Estimates, from a fitted model

For each compound: ML-estimated c lattice parameter [Å]; ML-estimated coefficient of thermal expansion [10⁻⁶ K⁻¹]
Mn1 Ni10 P3 [P-3m1] is 3.925 13.3
Co4OH6 [P63mc] is 5.28 15.6
Eu2CoSi2O7 [P-421m] is 5.38 8.6
Sr0.23Li3Ca0.77MnN3 [R-3] is 10.85 15.5
Br3 Te1 [P6_3/mcm] is 12.73 34.0
EuZnSbBr [P4/nmm] is 11.24 20.1
V0.38Nb1.62SC [P6_3/mmc] is 13.09 8.6
H4 Mn1 [I4_1/a] is 5.52 19.9
Ag1 Rb1 S1 [P4/nmm] is 7.35 26.7
Dy1 Ge2 Rh2 [P4/nmm] is 9.79 11.2
Hf5Ga0.5141Al0.0159Sn3 [P6_3/mcm] is 6.21 10.3
BaPdF6 [R-3] is 7.73 19.0
MnCo0.92Ni0.08Ge [P6_3/mmc] is 6.17 14.2
Sr2Mn0.95Cu0.05O2Cl2 [I4/mmm] is 16.83 17.1
La0.94Ni1.7P2Sr0.06 [I4/mmm] is 11.40 15.1
SrIr0.9Cu0.1Si3 [I4mm] is 10.41 11.7
NiIrF6 [R-3] is 13.44 17.8
Ba1 Na2 Ni1 O8 V2 [P-3m1] is 9.60 14.7
Mg1 Mo1 P2 [P6_3mc] is 10.80 8.7
Bi2 Eu1 Ir2 [P3_221] is 7.43 12.0
Cu1 Sn1 Zr1 [P-62c] is 6.70 12.2
As6 Cl1 K3 O10 [R3m] is 8.77 29.2
Ta2NC [P63/mmc] is 9.02 7.1
Ga1 Ir1 Sb2 [P4/nmm] is 8.15 10.1